Neural-network predictions for known or invented materials.

Within ML-r2SCAN+rVV10, La3TiSb5 in P63/mcm is found to have a lowest plasmon energy of 14.2 eV.